Learned estimates of DFT results for possibly hypothetical materials

Y2Te2S (R-3m), S on Y's site by ML-DFT-HSE06 (remark: further charges may be stable) => acceptor ionization energy (−1/0) 0.6 eV